Machine-learning estimates, not calculations

Within ML-estimated HSE06, a complex of a Ge_Ga substitution and Li on the Ga site in cubic GaAs is found to have an energy gain upon Ge_Ga(+1) + Li_Ga(-1) → Ge_Ga–Li_Ga(0) of 0.38 eV.